Estimates for ideal, clean interfaces

[ML-predicted r2SCAN+rVV10] TmMg(110)/BaAg5(10-10) junction: work of separation W_sep = 2.08 J/m2
[ML-predicted r2SCAN+rVV10] Pm-3m VIr3(110) on F-43m BN(110) (remark: this method failed a lab check: work of separation): work of separation W_sep = 3.07 J/m2
[ML-predicted r2SCAN+rVV10] Ir(001) bonded to Ta-ended ε-Fe2N-type Ta2N(10−11) (remark: this method has passed no lab check, and failed one on pairs that react): work of separation W_sep = 6.15 J/m2
[ML-predicted r2SCAN+rVV10] TaRu(101)/NbB(010) junction: work of separation W_sep = 4.63 J/m2
[ML-predicted r2SCAN+rVV10] Fd-3m LaNi2(110) on R-3m B(01-12) (remark: this method failed a lab check: work of separation): work of separation W_sep = 3.65 J/m2
[ML-predicted r2SCAN+rVV10] NdAlO3(11-20)/Sc2S3(001) junction: work of separation W_sep = 1.01 J/m2
[ML-predicted r2SCAN+rVV10] Mo(110) on Si-ended Ti3SiC2(0001) (312 MAX structure) (remark: this method has passed no lab check, and failed one on pairs that react): work of separation W_sep = 4.69 J/m2
[ML-predicted r2SCAN+rVV10] SrSn(111)/CuGaSe2(110) junction (remark: this method failed a lab check: work of separation): work of separation W_sep = 1.16 J/m2
[ML-predicted r2SCAN+rVV10] LiTl(110)/Cu6Sn5(100) junction: work of separation W_sep = 1.31 J/m2
[ML-predicted r2SCAN+rVV10] Ce(001) on S-ended Ti2SC(0001) (211 MAX structure) (remark: this method has passed no lab check, and failed one on pairs that react): work of separation W_sep = 3.21 J/m2
[ML-predicted r2SCAN+rVV10] MgSc2S4(110)/K2S(110) junction: work of separation W_sep = 0.73 J/m2
[ML-predicted r2SCAN+rVV10] P6222 NbGe2(0001) on F-43m AlSb(111)A (remark: this method failed a lab check: work of separation): work of separation W_sep = 1.51 J/m2
[ML-predicted r2SCAN+rVV10] YGe(111)/LaCu2(10-11) junction: work of separation W_sep = 1.83 J/m2
[ML-predicted r2SCAN+rVV10] Be(0001) on MoSi-ended Mo3Si(001) (A15 structure) (remark: this method has passed no lab check, and failed one on pairs that react): work of separation W_sep = 3.27 J/m2
[ML-predicted r2SCAN+rVV10] P-3m1 Mg3Sb2(10-11) on P4/nmm LaOF(101): work of separation W_sep = 0.77 J/m2
[ML-predicted r2SCAN+rVV10] IrO2(110)/RbYS2(10-11) junction (remark: this method failed a lab check: work of separation): work of separation W_sep = 0.51 J/m2
[ML-predicted r2SCAN+rVV10] P-4m2 Ga2AsP(100) [zincblende (110)] on F-43m ZnSe(110): work of separation W_sep = 1.51 J/m2
[ML-predicted r2SCAN+rVV10] Ta2Ni(110)/CsCl(100) junction (remark: this method failed a lab check: work of separation): work of separation W_sep = 0.97 J/m2
[ML-predicted r2SCAN+rVV10] YbHg(110)/WTe2(001) junction: work of separation W_sep = 1.12 J/m2
[ML-predicted r2SCAN+rVV10] Zn(0001) bonded to β-YF3-type YF3(111) (remark: this method failed a lab check: a work of adhesion's change between two substrates): work of separation W_sep = 0.35 J/m2
[ML-predicted r2SCAN+rVV10] VH2(110)/AgScSe2(10-10) junction (remark: this method failed a lab check: work of separation): work of separation W_sep = 1.23 J/m2
[ML-predicted r2SCAN+rVV10] LaZn(110)/TiTe2(0001) junction: work of separation W_sep = 1.42 J/m2
[ML-predicted r2SCAN+rVV10] Na(110)/CdF2(110) junction (remark: this method failed a lab check: work of separation): work of separation W_sep = 1.6 J/m2
[ML-predicted r2SCAN+rVV10] BeF2(10-10)/Li2S(110) junction: work of separation W_sep = 0.85 J/m2
[ML-predicted r2SCAN+rVV10] Sr(111) bonded to M′-fergusonite-type YTaO4(010) (remark: this method failed a lab check: a work of adhesion's change between two substrates): work of separation W_sep = 0.87 J/m2
[ML-predicted r2SCAN+rVV10] TaP(001)/Cu3Au(110) junction: work of separation W_sep = 3.97 J/m2
[ML-predicted r2SCAN+rVV10] BaB2O4(11-20)/Ca2PI(0001) junction: work of separation W_sep = 0.4 J/m2
[ML-predicted r2SCAN+rVV10] hexagonal C(0001)/LiCl(100) junction (remark: this method failed a lab check: work of separation): work of separation W_sep = 0.23 J/m2
[ML-predicted r2SCAN+rVV10] NiAl(110)/Nb3S4(10-10) junction: work of separation W_sep = 1.54 J/m2
[ML-predicted r2SCAN+rVV10] BaNb7O9(001)/CsN3(100) junction (remark: this method failed a lab check: work of separation): work of separation W_sep = 0.95 J/m2
[ML-predicted r2SCAN+rVV10] Fm-3m Co(111) on I4/mmm Sr4As2O(001) (remark: this method failed a lab check: work of separation): work of separation W_sep = 1.17 J/m2
[ML-predicted r2SCAN+rVV10] YCu5(10-10)/MoP(10-11) junction: work of separation W_sep = 3.32 J/m2